Estimated by a model fitted to DFT

SiC (space group F-43m), interstitial tantalum (Ta(i)) diffusion, 3C, q=+2 / ML-estimated HSE06 hybrid DFT / migration barrier 1.82 eV
m-HfO2, nitrogen dopant on an oxygen site next to a tellurium dopant on an oxygen site / ML-HSE06 hybrid DFT (remark: shallow levels aren't counted) / (3+/+) CTL above the VBM 1.92 eV